# Approximate values from a learned model for materials that may not exist (not simulated directly)

We ran ML-r²SCAN+rVV10 on F-43m BAs(110) on Pn-3m Ag2O(110), fit 2 (remark: this method failed a lab check) and found that its ideal work of separation (W_sep) is 1.61 J/m^2.
When amorphous Si0.46Ti0.38Mg0.16O1.84 is calculated with ML-HSE06 (remark: a learned potential made the glass), the predicted bandgap energy with band tails included is 4.36 eV.
We ran ML-r²SCAN+rVV10 on amorphous Si0.47La0.24Zr0.21Te0.08O1.88 (remark: a learned potential made the glass) and found that its dens. is 4.34 g/cm³.
When amorphous Ge67Zr33 oxide is calculated with ML-r²SCAN+rVV10 (remark: a learned potential made the glass), the Young modulus is 74 GPa.
When amorphous Zr60Si19Ni15Hf6 oxide is calculated with ML-r²SCAN with HSE06's shift (remark: a learned potential made the glass; this method failed a lab check), the predicted optical band gap Eg from the Tauc plot is 5.04 eV.
We ran ML-r²SCAN+rVV10 on monoclinic C12H11BrN2O8 (C2/c) and found that its me* is 6.8 m₀.
When sodium tantalate/BaSnxGe1−xO3 (x = 0.25) on SrTiO3(001) is calculated with an ML model of a dielectric-dependent hybrid with spin–orbit coupling (remark: this method failed a lab check), the valence-band edge of NaTaO3 above that of BaSn0.25Ge0.75O3 is -0.52 eV.
We ran ML-r²SCAN+rVV10 on rhombohedral Na2SbAsSe4 (R-3m) and found that its formation energy is -0.64 eV/atom.
When N on the As site (NAs) in orthorhombic As2O3 (Pbcn) is calculated with ML-HSE06 (remark: further charges may be stable), the (1+/0) CTL above the VBM is 0.81 eV.
When monoclinic Ca8Rh2Pt (Cm) is calculated with ML-r2SCAN, the free-carrier plasma frequency is 2.38 eV.
When a neutral vacancy on the Ru sublattice (VRu) in monoclinic Y2RuO6 (C2/c) (Ru-rich) is calculated with ML-r2SCAN, the energy of formation is 7.35 eV.
We ran ML-r²SCAN+rVV10 on La3PTe3 (P21/m) and found that its formation energy is -1.78 eV/atom.